Compound  Space group  Case  Method  Ionization potential [eV]
YOS  #139  (112) face, from the bulk band edges  ML-hybrid DFT (HSE06)  5.0
BaGa2Si2O8  #44  (132) face, from the bulk band edges  ML-DFT (r2SCAN)  7.7